Estimates for ideal, clean interfaces

Within estimated r2SCAN+rVV10, a film of bcc W (110) on orthorhombic Na$_2$PtO$_2$ (011) (remark: this method failed a lab check: work of separation) is found to have a work per unit area to separate the interface into two free surfaces of 0.61 J/m².
Within estimated r2SCAN+rVV10, a film of tetragonal Ir$_3$Si (001) on C15 HfMo$_2$ (100) is found to have a work per unit area to separate the interface into two free surfaces of 6.19 J/m².
Within estimated r2SCAN+rVV10, the interface between Cu (111) and YPO$_4$ (100) (zircon type) (remark: this method failed a lab check: a work of adhesion's change between two substrates) is found to have a reversible work per unit area to separate the interface into two free surfaces of 0.76 J/m².
a film of orthorhombic Y$_3$TaO$_7$ (010) on orthorhombic AlGaN$_2$ (100) [wurtzite (11-20)] was studied in estimated r2SCAN+rVV10, where its work per unit area to separate the interface into two free surfaces equals 1.6 J/m².
P-3m1 Ag2F(10-10) on P63/mmc NiSb(10-11) was studied in estimated r2SCAN+rVV10, where its work per unit area to separate the interface into two free surfaces equals 1.64 J/m².
Fm-3m NbN(100) on P4/mmm FeNi(100) was studied in estimated r2SCAN+rVV10, where its work per unit area to separate the interface into two free surfaces equals 2.51 J/m².
Within estimated r2SCAN+rVV10, a film of tetragonal CuInS$_2$ (101) on scheelite-type SrZnF$_4$ (101) is found to have a work per unit area to separate the interface into two free surfaces of 0.92 J/m².
a film of orthorhombic Nb$_2$C (100) on cubic YH$_2$ (111) was studied in estimated r2SCAN+rVV10, where its work per unit area to separate the interface into two free surfaces equals 2.26 J/m².
the interface between La (111) and MoO$_2$ (010) (tugarinovite type) was studied in estimated r2SCAN+rVV10 (remark: this method has passed no lab check, and failed one on pairs that react), where its reversible work per unit area to separate the interface into two free surfaces equals 3.21 J/m².
a film of hexagonal Tb (10-11) on trigonal BaMg$_2$Bi$_2$ (0001) was studied in estimated r2SCAN+rVV10 (remark: this method failed a lab check: work of separation), where its work per unit area to separate the interface into two free surfaces equals 1.56 J/m².
Within estimated r2SCAN+rVV10, C2/m NbTe2(10-1) on P4/nmm Ba2OTe(001) (remark: this method failed a lab check: work of separation) is found to have a work per unit area to separate the interface into two free surfaces of 0.36 J/m².
Within estimated r2SCAN+rVV10, the interface between Cu (111) and SrF$_2$ (111) (fluorite type) (remark: this method failed a lab check: a work of adhesion's change between two substrates) is found to have a reversible work per unit area to separate the interface into two free surfaces of 0.45 J/m².